# ML estimates for known or invented materials (not simulated directly)

ML-r²SCANh run on RaSrO2 (radium strontium oxide) in R-3m, No. 166 (remark: without LO-TO splitting) finished: highest zone-center phonon = 374 cm⁻¹
ML-r²SCAN+rVV10 run on CuCd3AlTe5 (copper cadmium aluminum telluride) in P1, No. 1 (remark: without LO-TO splitting) finished: highest zone-center phonon = 311 cm⁻¹
ML-r²SCAN+U run on Cs2NaMn2Si3O10 in Pnma (remark: without LO-TO splitting) finished: highest zone-center phonon = 1078 cm⁻¹
ML-r²SCAN+rVV10 run on Cs2NaYBr6 (cesium sodium yttrium bromide) in I4/m, No. 87 (remark: without LO-TO splitting) finished: highest zone-center phonon = 222 cm⁻¹
ML-r2SCAN meta-GGA run on Pb11Mg18O40 (lead magnesium oxide) in C2/m, No. 12 (remark: without LO-TO splitting) finished: highest zone-center phonon = 642 cm⁻¹
ML-r2SCAN meta-GGA run on intermetallic HfIrGa in P-62m, No. 189 (remark: without LO-TO splitting) finished: highest zone-center phonon = 228 cm⁻¹
ML-r2SCAN meta-GGA run on Pt3Ga2S2 in Pmc21 (remark: without LO-TO splitting) finished: highest zone-center phonon = 390 cm⁻¹
ML-r²SCANh run on NaHgGaSe3 (sodium mercury gallium selenide) in P-1, No. 2 (remark: without LO-TO splitting) finished: highest zone-center phonon = 277 cm⁻¹
ML-r2SCAN meta-GGA run on Y5MgVO12 (yttrium magnesium vanadium oxide) in C2/m, No. 12 (remark: without LO-TO splitting) finished: highest zone-center phonon = 818 cm⁻¹
ML-r2SCAN meta-GGA run on AgZn3SbO6 in R-3c (remark: without LO-TO splitting) finished: highest zone-center phonon = 702 cm⁻¹
ML-r2SCAN meta-GGA run on Sr2BeZrS5 (strontium beryllium zirconium sulfide) in Cmc2_1, No. 36 (remark: without LO-TO splitting) finished: highest zone-center phonon = 600 cm⁻¹
ML-r²SCAN+rVV10 run on Sr3Y2UP6 (strontium yttrium uranium phosphide) in C2/m, No. 12 (remark: without LO-TO splitting) finished: highest zone-center phonon = 310 cm⁻¹